Formula & Space group & System & Method & Remark & Result \\
\hline
Fr$_2$Cu$_4$Po$_2$At$_3$ & Immm, orthorhombic & - & ML-r2SCAN+rVV10 shifted to the HSE06 gap & - & index of refraction n for 589 nm light 3.01 \\
R-3m KErTe2(0001) on Fd-3m C(110) & - & - & ML-r2SCAN+rVV10 & - & interfacial dipole shift -3.09 eV \\
Ag2GeSe2O & Cmc21 & - & ML-r2SCAN+rVV10 & - & vibrational free energy at 50 K 30.6 meV atom⁻¹ \\
AgBiSiTe4 & I-4 & - & ML-r2SCAN+rVV10 & - & vibrational free energy at 298 K -63 meV atom⁻¹ \\
Sc8PtPd3 & P4/mmm & - & ML-DFT-r2SCAN & - & imaginary part of the dielectric constant due to interband transitions at 3 eV 6.99 \\
cobalt silver germanide (CoAgGe$_2$) & P4/mmm, tetragonal & - & ML-DFT-r2SCAN & - & transverse wave speed c$_T$ 1.97 km s⁻¹ \\
Ac$_4$AlB$_3$O$_{12}$ & P3m1, trigonal & - & ML-DFT-r2SCAN & - & hole effective mass in the ab plane 3.06 mₑ \\
ordered In$_{0.25}$Ga$_{0.75}$P & P$\bar{4}$3m, cubic & Mg$_{In}$ center, growth conditions most conducive to defect formation & ML-r2SCAN with HSE06 band edges & further charges may be stable & defect formation energy of the 0 charge state for E$_F$ at the valence band edge 1.26 eV \\
Sr$_4$La$_2$Si$_3$H$_{10}$Pd$_{14}$Au & P3m1, trigonal & - & ML-DFT-r2SCAN & - & E$_{form}$ (SOC) -0.66 eV/atom \\
ordered ZnSi$_{0.5}$Ge$_{0.5}$P$_2$ & I$\bar{4}$, tetragonal & at a temperature of 300 K & ML-DFT-r2SCAN & - & heat-capacity-weighted phonon–phonon linewidth in per cent of frequency 0.68 \\
magnesium manganese fluoride (MgMnF$_4$) & I$\bar{4}$, tetragonal & - & ML-r2SCAN+U shifted to the HSE06 gap & - & index of refraction n for 589 nm light 1.37 \\
Y$_3$Ga$_2$Sn$_3$ intermetallic & Cmcm, orthorhombic & - & ML-DFT-r2SCAN & - & modulus of elasticity in tension 92 GPa \\
lanthanum niobium sulfide (LaNbS$_4$) & Cmc2$_1$, orthorhombic & - & ML-r2SCANh, of the electrons alone, at long wavelengths & - & birefringence Δn 0.412 \\
TlGa$_5$Bi$_5$ intermetallic & Cm, monoclinic & - & ML-r2SCAN+rVV10 & - & LSPR quality factor −ε′/ε″ (λ = 633 nm) 0.47 \\
BaMn2F6 & Pbcn & - & ML-r2SCAN+U & - & energetic preference for ferromagnetism over the lowest-lying alternative ordering -11 meV per magnetic atom \\
MgZnSn intermetallic & P4/nmm, tetragonal & - & ML-DFT-r2SCAN & - & bare conduction-electron plasma energy E$_p$ 5.93 eV \\